amorphous Sn53Si47 oxide; ML-DFT-r2SCAN (remark: a learned potential made the glass); low-frequency dielectric constant 8.5
Na3Pr2YO6 (P212121, no. 19); ML-r²SCAN+rVV10; effective hole mass 5.4 m₀
Ir(111) on MoN-ended MoN(11−20) (δ-MoN structure); ML-r²SCAN+rVV10 (remark: this method failed a lab check); separation work 4.17 J m⁻²
cubic double perovskite lead magnesium tungstate(211) surface; ML-DFT-r2SCAN; VBM depth below vacuum 6.36 eV
K3Hf3Zr6MoN15 (P1, no. 1); ML-DFT-HSE06; predicted band gap 2.29 eV
CdF2(110) grown on monoclinic Ga2O3(100); ML-r²SCAN+rVV10 (remark: this method failed a lab check); ideal work of separation (W_sep) 0.95 J m⁻²
B in the Al matrix (T = 850 K); ML-DFT-r2SCAN; free energy of solute segregation to grain boundaries -0.76 eV
C17H14O3S(001) surface (P-1, no. 2); ML-r²SCAN+rVV10; specific surface energy 0.09 J m⁻²